Approximate values: calculated results with some random noise added.

System: the Zr_Al-C_O complex in α-Al₂O₃ (R3̄c) (remark: C_O–Zr_Al(+7) has rearranged away from the named sites; C_O–Zr_Al(+7) may not be converged; the host may rearrange around C_O–Zr_Al(+7); C_O(+6) may not be converged); functional: approximate hybrid DFT (HSE06); association energy (energy cost of separating the pair) for p-type limit, E_F = E_v: about -2.80 eV.
With the approximate DFT (r2SCAN) functional, the association energy (energy cost of separating the pair) for (Al_Si-vanadium_Si)× formed from Al_Si′ + vanadium_Si• for Si-site vanadium complexed with Si-site Al in 4H-SiC works out to about 0.6 eV.
When Mg on Al's site next to N on O's site in α-Al2O3 (R-3c) is treated with approximate hybrid DFT (HSE06), the association energy (energy cost of separating the pair) for (Mg_Al-N_O)• formed from Mg_Al′ + N_O•• is 1.4 eV.
According to approximate hybrid DFT (HSE06), the association energy (energy cost of separating the pair) for E_F = E_v + E_g/2 for the O_N-Mg_Al complex in wurtzite AlN equals about 1.07 eV.
Note that the approximate PBE0 association energy (energy cost of separating the pair) for (Si_Ga-V_Ga)′′ formed from Si_Ga• + V_Ga′′′ for the V_Ga-Si_Ga complex in InGaZnO₄ (P2/m, an ordered alloy) (remark: Si_Ga–v_Ga can rearrange into a lower defect; v_Ga can rearrange into a lower defect) is 1.3 eV.
With approximate hybrid DFT (HSE06), the association energy (energy cost of separating the pair) for (C_O-Fᵢ)••• formed from C_O•••• + Fᵢ′ for the Fᵢ-C_O complex in monoclinic HfO₂ (remark: C_O–F_i(+3) can rearrange into a lower defect; C_O–F_i can rearrange into a lower defect; F_i can rearrange into a lower defect) is about 2.7 eV.
For reference, the approximate hybrid DFT (HSE06) association energy (energy cost of separating the pair) for (Al_Si-Si_N)× formed from Al_Si′ + Si_N• for the Si_N-Al_Si complex in beta-Si₃N₄ (P6₃/m) is about 0.32 eV.
The approximate DFT (r2SCAN) value of the association energy (energy cost of separating the pair) for (B_Si-F_O)× formed from B_Si′ + F_O• for the F_O-B_Si complex in sinoite (Si₂N₂O) is 3.12 eV.
Estimated association energy (energy cost of separating the pair) for (Ga_Al-Hᵢ)′′ formed from Ga_Al′ + Hᵢ′ for the Hᵢ-Ga_Al complex in alpha-Al₂O₃ (R3̄c) (remark: some electrons of Ga_Al–H_i(-2) may be the host's own) (approximate PBE0): about 0.2 eV.
[approximate PBE0] The association energy (energy cost of separating the pair) for (Sc_Zr-Si_Zr)•• formed from Sc_Zr• + Si_Zr• for the Si_Zr-Sc_Zr complex in monoclinic ZrO₂ (P2₁/c) (remark: the host may rearrange around Sc_Zr–Si_Zr(+2); the host may rearrange around Sc_Zr(+1)) is about 0.01 eV.
The value we adopt for the approximate DFT (r2SCAN) association energy (energy cost of separating the pair) for (F_O-N_O)••• formed from F_O• + N_O•• of the N_O-F_O complex in α-quartz GeO₂ (P3₁21) (remark: the host may rearrange around F_O–N_O(+3); F_O–N_O(+3) may not be converged; the host may rearrange around N_O(+2)) is about -0.8 eV.
Approximate hybrid DFT (HSE06) | N on S's site next to interstitial H in 2H-MoS2 (P63/mmc) | association energy (energy cost of separating the pair) for E_F = E_v + E_g/2 | 2.70 eV
Here the association energy (energy cost of separating the pair) for (Ca_Hf-Cuᵢ)′ formed from Ca_Hf′′ + Cuᵢ• for Ca on Hf's site next to interstitial Cu in monoclinic HfO2 (P21/c) is given by approximate hybrid DFT (HSE06) as about 0.97 eV.
The approximate hybrid DFT (HSE06) value of the association energy (energy cost of separating the pair) for (Ti_Zr-Fᵢ)× formed from Ti_Zr× + Fᵢ× for the Fᵢ-Ti_Zr complex in monoclinic ZrO₂ (remark: the host may rearrange around Ti_Zr–F_i(0); Ti_Zr–F_i can rearrange into a lower defect; the host may rearrange around F_i(0); F_i can rearrange into a lower defect) is 0.31 eV.
Based on approximate PBE0, the association energy (energy cost of separating the pair) for (N_O-Sn_Hf)′ formed from N_O′ + Sn_Hf× for the Sn_Hf-N_O complex in baddeleyite-type HfO₂ is estimated at 0.71 eV.
System: the Oᵢ-Hf_Ga complex in β-Ga₂O₃ (C2/m); functional: approximate hybrid DFT (HSE06); association energy (energy cost of separating the pair) for Fermi level at the host's own trapped hole's level: 0.0 eV.
